Estimates from a network trained on simulations for possibly hypothetical materials (not simulated directly):

## PdCdS2 [No. 63], Li-on-Cd substitution
ML-r2SCAN+rVV10 with HSE06 band edges results
remark: further charges may be stable
acceptor level (0/-1) above Ev: 0.1 eV

## Ga17O21N3 [No. 1], Ga antisite on the N site
ML-HSE results
remark: further charges may be stable
acceptor level (0/-1) above Ev: 3.6 eV

## Al3GaP4 [No. 31], Si-on-P substitution
ML-r2SCAN with HSE06 band edges results
remark: further charges may be stable
acceptor level (0/-1) above Ev: 0.6 eV

## ScNa2RbO3 [No. 59], native Sc interstitial
ML-r2SCAN with HSE06 band edges results
remark: further charges may be stable
acceptor level (0/-1) above Ev: 4.7 eV